{"compound": "monolayer MoSi2N4 on TiC(100)", "method": "ML-r2SCAN+rVV10 with HSE06 band edges", "remark": "this method failed a lab check", "Schottky barrier Φn [eV]": 0.77}
{"compound": "Pb (100)/ZrSe3 monolayer", "method": "ML-r2SCAN+rVV10 with HSE06 band edges", "remark": "this method failed a lab check", "Schottky barrier Φn [eV]": 0.41}
{"compound": "AuIn2 (111)/GaS monolayer", "method": "ML-r2SCAN+rVV10 with HSE06 band edges", "remark": "this method failed a lab check", "Schottky barrier Φn [eV]": 0.60}
{"compound": "ZrSiS/MoSSe monolayer (Se side down)", "method": "ML-r2SCAN+rVV10 with HSE06 band edges", "remark": "this method failed a lab check", "Schottky barrier Φn [eV]": 1.25}
{"compound": "monolayer ZrS3 on Pd(110)", "method": "ML-r2SCAN+rVV10 with HSE06 band edges", "remark": "this method failed a lab check", "Schottky barrier Φn [eV]": 0.47}
{"compound": "Al (100)/SnS2 monolayer", "method": "ML-r2SCAN+rVV10 with HSE06 band edges", "remark": "this method failed a lab check", "Schottky barrier Φn [eV]": 0.71}
{"compound": "Ag (111)/SnSe2 monolayer", "method": "ML-r2SCAN+rVV10 with HSE06 band edges", "remark": "this method failed a lab check", "Schottky barrier Φn [eV]": 0.00}
{"compound": "PdTe2/MoSi2N4 monolayer", "method": "ML-r2SCAN+rVV10 with HSE06 band edges", "remark": "this method failed a lab check", "Schottky barrier Φn [eV]": 1.09}
{"compound": "TiN (100)/ZrSe2 monolayer", "method": "ML-r2SCAN+rVV10 with HSE06 band edges", "remark": "this method failed a lab check", "Schottky barrier Φn [eV]": 0.18}
{"compound": "Sb (01-12)/GeSe monolayer", "method": "ML-r2SCAN+rVV10 with HSE06 band edges", "remark": "this method failed a lab check", "Schottky barrier Φn [eV]": 1.02}
{"compound": "monolayer ZrS3 on NbN(100)", "method": "ML-r2SCAN+rVV10 with HSE06 band edges", "remark": "this method failed a lab check", "Schottky barrier Φn [eV]": 0.16}
{"compound": "Cd (0001)/PbI2 monolayer", "method": "ML-r2SCAN+rVV10 with HSE06 band edges", "remark": "this method failed a lab check", "Schottky barrier Φn [eV]": -0.31}